Machine-learning estimates, not calculations

{"compound": "P21/c Pt5Se4(001) on I-43d Cu15Si4(110)", "method": "ML-estimated r2SCAN+rVV10", "W_sep [J/m²]": 2.11}